Approximate values from a learned model (not calculations)

Compound  Method  Remark  Schottky barrier height for electrons [eV]
Nb4N5 on ZnO(000-1)  ML-r²SCAN with HSE06 band edges  this method failed a lab check  0.2
Ti2Ga on Si(001)  ML-r²SCAN with HSE06 band edges  this method failed a lab check  0.3
Nb3Rh on AlP(001)  ML-r²SCAN with HSE06 band edges  this method failed a lab check  0.6
Ho/ZnO(0001)  ML-r²SCAN with HSE06 band edges  this method failed a lab check; 4f levels left out  0.1